1. orthorhombic BaSbO2Br [Cmcm, orthorhombic]: ML-r²SCAN shifted to the HSE06 gap index of refraction at 589 nm 2.05
2. orthorhombic AsP4O12 [Pbcn, orthorhombic]: ML-r²SCAN+U shifted to the HSE06 gap index of refraction at 589 nm 1.66
3. tetragonal Ta9VO25 [I-4, tetragonal]: ML-r²SCAN shifted to the HSE06 gap index of refraction at 589 nm 2.16
4. orthorhombic K2SO4 [Pnma, orthorhombic]: ML-r²SCAN shifted to the HSE06 gap index of refraction at 589 nm 1.55
5. triclinic C7H9Cl4Hg2NO [P-1, triclinic]: ML-r²SCAN+rVV10 shifted to the HSE06 gap index of refraction at 589 nm 1.85
6. monoclinic Tl2UO2Br4 [C2/m, monoclinic]: ML-r²SCAN shifted to the HSE06 gap+SOC index of refraction at 589 nm 2.20
7. rhombohedral MgIn2Cl6 [R3, rhombohedral]: ML-r²SCAN+rVV10 shifted to the HSE06 gap index of refraction at 589 nm 1.97
8. orthorhombic SrGa3SeBr15 [Fdd2, orthorhombic]: ML-r²SCAN+rVV10 shifted to the HSE06 gap index of refraction at 589 nm 2.15
9. trigonal Pb2Fe(SN)6 [P-3, trigonal]: ML-r²SCAN+rVV10 shifted to the HSE06 gap index of refraction at 589 nm 2.69
10. triclinic ordered BaMg2Te2.4S0.6 [P-1, triclinic]: ML-r²SCAN+rVV10 shifted to the HSE06 gap index of refraction at 589 nm 2.49
11. monoclinic Li2Ce2PaS6 [C2/m, monoclinic]: ML-r²SCAN+rVV10 shifted to the HSE06 gap index of refraction at 589 nm 2.36
12. monoclinic C5H7ClNO4PZn [P2_1/c, monoclinic]: ML-r²SCAN+rVV10 shifted to the HSE06 gap index of refraction at 589 nm 1.73
13. CdZnCo2F8 [Cmmm]: ML-r²SCAN+U shifted to the HSE06 gap index of refraction at 589 nm 1.55
14. NASICON-type LiZr2(PO4)3 [R-3c, rhombohedral]: ML-r²SCAN shifted to the HSE06 gap index of refraction at 589 nm 1.69
15. tetragonal Pb2CuO2Cl2 [I4/mmm, tetragonal]: ML-r²SCAN+rVV10 shifted to the HSE06 gap index of refraction at 589 nm 2.44
16. trigonal La3Sn2PO11 [P312, trigonal]: ML-r²SCAN shifted to the HSE06 gap index of refraction at 589 nm 1.95
17. monoclinic BaSb2O6 [P2/m, monoclinic]: ML-r²SCAN shifted to the HSE06 gap index of refraction at 589 nm 1.83
18. hexagonal CaCdFe4O8 [P-62m, hexagonal]: ML-r²SCAN+U shifted to the HSE06 gap index of refraction at 589 nm 2.21
19. monoclinic C21H15BrO [Cc, monoclinic]: ML-r²SCAN+rVV10 shifted to the HSE06 gap index of refraction at 589 nm 1.99
20. triclinic NiSc2Te2O10 [P-1, triclinic]: ML-r²SCAN+U shifted to the HSE06 gap index of refraction at 589 nm 2.04
21. orthorhombic AlVO4 [Cmcm, orthorhombic]: ML-r²SCAN shifted to the HSE06 gap index of refraction at 589 nm 2.05
22. tetragonal ScTiTaO6 [P4_2nm, tetragonal]: ML-r²SCAN+U shifted to the HSE06 gap index of refraction at 589 nm 2.30
23. LiBa2AsO [P21/m]: ML-r²SCAN+rVV10 shifted to the HSE06 gap index of refraction at 589 nm 2.99
24. tetragonal BaAgSBr [P4/nmm, tetragonal]: ML-r²SCAN+rVV10 shifted to the HSE06 gap index of refraction at 589 nm 2.31
25. NbIn12Br7F10 [I4/m]: ML-r²SCAN+rVV10 shifted to the HSE06 gap index of refraction at 589 nm 2.63
26. monoclinic ordered HfGe0.5Si0.5O4 [C2/m, monoclinic]: ML-r²SCAN shifted to the HSE06 gap index of refraction at 589 nm 1.97
27. monoclinic Tl4HgW3O7F10 [C2, monoclinic]: ML-r²SCAN shifted to the HSE06 gap index of refraction at 589 nm 1.95
28. triclinic C16H17NO3S [P-1, triclinic]: ML-r²SCAN+rVV10 shifted to the HSE06 gap index of refraction at 589 nm 1.80
29. C16H16B2OS [P-1]: ML-r²SCAN+rVV10 shifted to the HSE06 gap index of refraction at 589 nm 1.93
30. orthorhombic Cs5SnP3 [Pnma, orthorhombic]: ML-r²SCAN+rVV10 shifted to the HSE06 gap index of refraction at 589 nm 3.02
31. tetragonal PbBeBr4 [I4_1/amd, tetragonal]: ML-r²SCAN+rVV10 shifted to the HSE06 gap index of refraction at 589 nm 2.13
32. orthorhombic BaFe2OS2 [Pmmn, orthorhombic]: ML-r²SCAN shifted to the HSE06 gap index of refraction at 589 nm 2.76